Machine-learning estimates, not calculations

Within estimated r²SCAN+rVV10, I4/mmm ZrAl3(101) on P-62m TaN(11-20) is found to have a work of separation per unit area of 2.74 J/m².
Within estimated r²SCAN+rVV10, Sc3InN (110) (Pm-3m) deposited on TlInSe2 (110) (I4/mcm) (remark: this method failed a lab check: work of separation) is found to have a work of separation per unit area of 2.09 J/m².
Within estimated r²SCAN+rVV10, BaTiO3 (100) (P4mm) deposited on RbNdS2 (10-11) (R-3m) is found to have a work of separation per unit area of 0.8 J/m².
Fm-3m PbS(100) on Fm-3m NaF(100) was studied in estimated r²SCAN+rVV10, where its work of separation per unit area equals 0.29 J/m².